According to ML-HSE06 hybrid DFT, rhombohedral NaK₂SeO₃F₃ (R3) has a predicted energy gap of 5.4 eV.
According to ML-HSE06 with spin-orbit coupling, AlGa2Hg3Bi3Se12 (P212121) has a predicted energy gap of 1.6 eV.
According to ML-HSE06 hybrid DFT, tetragonal SrRbAs (P4/nmm) has a predicted energy gap of 1.7 eV.
According to ML-HSE06 hybrid DFT, rhombohedral WLu₆O₁₂ (R3̄) has a predicted energy gap of 4.3 eV.
According to ML-HSE06 hybrid DFT, trigonal Rh₅Ir₇Zn₈Ca₆ (P3̄m1) has a predicted energy gap of 0.0 eV.
At the ML-HSE06 hybrid DFT level, tetragonal Hf₂Y₂CeCs₂O₁₀ (I4/mmm) shows a predicted energy gap of 3.7 eV.
At the ML-HSE06 hybrid DFT level, triclinic LiH₃C₃O₃ (P1̄) shows a predicted energy gap of 4.0 eV.
According to ML-HSE06 hybrid DFT, tetragonal perchlorate of potash (I4₁/amd) has a predicted energy gap of 7.9 eV.
According to ML-HSE06 hybrid DFT, monoclinic Ti₂TlO₂ (P2₁/c) has a predicted energy gap of 0.0 eV.
At the ML-HSE06 hybrid DFT level, Li4PbPtO6 (C2) shows a predicted energy gap of 3.2 eV.
At the ML-HSE06 hybrid DFT level, monoclinic Pd₄Rh (P2₁/c) shows a predicted energy gap of 0.0 eV.
At the ML-HSE06 hybrid DFT level, triclinic Ti₆Y₃LaSe₁₈ (P1) shows a predicted energy gap of 0.9 eV.